Au5 Ca6 Si1 (space group Immm) by ML-DFT-r2SCAN → ε_2^inter(1 eV) 28.0